None of the values below was calculated or measured; each is a machine-learned estimate of what the named method would yield. Some random noise has been added.

The ML-HSE06 data give the binding energy of the added interstitial for a vacancy with two Sn on neighbouring lattice sites in silicon with Zn at an interstitial site attached (remark: all defects neutral) as about 3.5 eV.
Going by ML-HSE06, the interstitial binding energy (relative to the existing neutral cluster and a distant neutral interstitial, positive if bound) for one Ru atom in an interstitial position trapped by a monovacancy with three Sn substituted in its first shell in germanium should be 2.3 eV.
ML-HSE06 puts the pairing energy (isolated neutral defects minus neutral pair, positive if bound) for one Zn atom in an interstitial position as a nearest neighbour of interstitial Ta in silicon at 1.2 eV.
Result for a vacancy with two Zn on neighbouring lattice sites in silicon after capturing interstitial Al (remark: all defects neutral), ML-HSE06 level, stepwise interstitial binding energy: 3.6 eV.
In the case of Si (Fd-3m) containing the Mg_Si substitutional defect and O at an interstitial site as nearest neighbours, the complex binding energy (sum of the two neutral formation energies minus that of the neutral pair) from ML-HSE06 is 1.1 eV.
